Estimates, from a fitted model

# ML-estimated Debye temperature θ_D [K]; ML-estimated thermal conductivity [W/(m K)]
K2Mg5Ge3 = 330 2.46
AlOMn2 = 490 13.0
Nb0.312Mo0.488CoSb = 340 3.82
CeV2Ga4 = 360 4.90
YbZrCu4 = 260 23.3
Ni2S = 370 10.3
YIn6Co6 = 320 9.6
Nd4H4C4SO12 = 350 1.48
BaMn3As4O14 = 390 2.41
Cu0.03TaS1.98Se0.02 = 240 8.2
Y3BH12 = 520 4.39
Ba2ErZn4Sb5 = 220 1.00
Ba1.4Ca0.6YCu3O6.85 = 420 5.4
Pb0.4Sn0.6Se0.3Te0.7 [Fm-3m] = 190 1.34
AuFe2P2 = 350 9.1
GdNi2As2 = 290 16.2
SmSbS = 260 11.9
Pb0.4Sn0.78Se0.22Te0.6 = 160 0.86
SrP13 = 320 3.38
P0.9N0.1 = 340 8.8
Sr3Fe4Se9 [R3] = 190 1.33
Lu3Pd4Ge4 = 270 8.9
Bi0.37Y0.63VO4 = 390 2.44
Ru0.01Mo0.99Si2 = 750 28.1